Formula	Symmetry	Case	Functional	Remark	Result
Tl2SiSe	I-42d, no. 122	antisite silicon on the thallium sublattice	ML-HSE	further charges may be stable	transition level above valence band (+1/0) 0.55 eV
Sc0.46Y0.28Si0.14Ta0.12O1.69 glass	-	-	ML-r²SCAN	a learned potential made the glass	formation energy -3.46 eV/atom
Co6Zn8Sc2Zr15	Cm, no. 8	-	ML-r²SCAN	-	estimated band gap 0.00 eV
YMoN3	C2/c	-	ML-HSE	without LO-TO splitting	highest zone-center phonon 1019 cm-1
InAlAs2(110) covered by CuAl2	-	-	ML-r²SCAN	-	interface energy 0.87 J/m²
Cu4Te3SeS3O9	P1, no. 1	-	ML-r2SCAN+rVV10	-	hole mass 4.3 m_e
La0.76W0.24O1.86 glass	-	-	ML-r²SCAN	a learned potential made the glass	static dielectric constant 21.9
CuAl3As2Se2	P-4m2	at 300 K	ML-r²SCAN	-	isotopically pure lattice thermal conductivity 10.3 W/(m K)
InNiY3S7	P6_3, no. 173	for T = 300 K	ML-r²SCAN	-	isotopically pure lattice thermal conductivity 1.34 W/(m K)
Cd2MgSeS2	Cmc2_1, no. 36	substitutional scandium impurity at the cadmium site, growth conditions giving the lowest defect formation energy	ML-r2SCAN+rVV10 with HSE06 band edges	further charges may be stable	formation energy with Fermi level in mid gap 0.12 eV
Nd2O4	C2/m, no. 12	-	ML-r²SCAN	4f levels left out	estimated band gap 4.07 eV
CsCd2I5	P21/m	-	ML-r2SCAN+rVV10	without LO-TO splitting	highest zone-center phonon 182 cm-1